Estimates, from a fitted model

# ML-estimated Debye temperature [K]
TaRuGe [#46], 280
CeV<sub>2</sub>, 180
B2P4Sr3, 310
Zr<sub>2</sub>Si<sub>5</sub>Pd<sub>14</sub> [#141], 280
Tb<sub>12</sub>MgGe<sub>3</sub>Te<sub>22</sub>, 200
Ta<sub>0.9</sub>Nb<sub>0.1</sub>PbSe<sub>2</sub>, 150
LaTi<sub>3</sub>, 270
CuSiSn, 320
GdRuMg, 240
CaZn<sub>3</sub>Ru<sub>4</sub>O<sub>12</sub>, 500
TiGePd<sub>2</sub> [#139], 230
LuSn<sub>2</sub>Pd<sub>5</sub>, 230
MgNi<sub>3</sub>Si<sub>2</sub>, 470
Sr<sub>2</sub>H<sub>6</sub>Pt [#225], 310
CdAlNi<sub>3</sub> [#221], 360
AlPMo, 510
CaLaAlO<sub>4</sub>, 560
TmPdAuPtNi, 230
HfMnSi, 400
Sr<sub>8</sub>Ga<sub>24.3</sub>Si<sub>21.7</sub>, 360
Si<sub>2</sub>CSe [#194], 370
ZrP1.93S0.07, 510
O<sub>6</sub>SSb<sub>2</sub>, 250
LuAuPt<sub>4</sub>, 240